Predictions of a model fitted to DFT for real and hypothetical materials (not first-principles results):

Formula; Space group; System; Theory; Remark; Result
orthorhombic indium oxyhydroxide (InO(OH)); No. 31; In interstitial (In_i); ML-DD-RSH-CAM; further charges may be stable; donor level (+/0) above Ev 4.8 eV
amorphous Ti0.6Ta0.4O1.6N0.4 on 4H-SiC; -; -; ML-r²SCAN with hybrid band edges; "a learned potential made the glass; this method failed a lab check"; conduction-edge offset (barrier for electrons) -0.5 eV
monoclinic Bi2MoTi8; No. 12; -; ML-r2SCAN meta-GGA; -; plasma frequency 1.3 eV
Ba2La4Sn5Bi3P; Cmmm; -; ML-HSE06 hybrid DFT; -; estimated bandgap 0.0 eV